* NpAu12 (No. 225): ML-r²SCAN reflectivity (550 nm) 61 %
* V4CoNi (No. 97): ML-r²SCAN reflectivity (550 nm) 61 %
* Ta3Ti2Al5V4Rh2 (R3m): ML-r²SCAN reflectivity (550 nm) 56 %
* Ba3MnAl15Rh4Au3 (No. 1): ML-r²SCAN reflectivity (550 nm) 50 %